Estimated by a model fitted to DFT

ML-predicted r2SCAN+rVV10 run on orthorhombic RuSb2(110) with a SiC(110) (F-43m) overlayer finished: work of separation per unit area = 2.12 J m-2
ML-predicted r2SCAN+rVV10 run on NaCl-type TbAs(100) with a hexagonal Be(0001) overlayer finished: work of separation per unit area = 1.48 J m-2
ML-predicted r2SCAN+rVV10 run on cubic Fe(100) with a hexagonal Zr5Si3(10-10) overlayer finished: work of separation per unit area = 3.64 J m-2
ML-predicted r2SCAN+rVV10 run on ε-Ni3N(10-11) with a trigonal Ta2C(01-11) overlayer finished: work of separation per unit area = 4.55 J m-2
ML-predicted r2SCAN+rVV10 run on layered LiNbO2(0001) with a cubic Yb(111) overlayer (remark: this method failed a lab check: work of separation) finished: work of separation per unit area = 0.97 J m-2
ML-predicted r2SCAN+rVV10 run on P4/mmm FePt(101) on Pnma PbBr2(100) (remark: this method failed a lab check: work of separation) finished: work of separation per unit area = 0.8 J m-2
ML-predicted r2SCAN+rVV10 run on HfO2(001) (Pbca) with a trigonal CdAs2O6(10-12) overlayer finished: work of separation per unit area = 1.4 J m-2
ML-predicted r2SCAN+rVV10 run on Pm-3m VTc(110) on Fm-3m Cu(111) finished: work of separation per unit area = 3.95 J m-2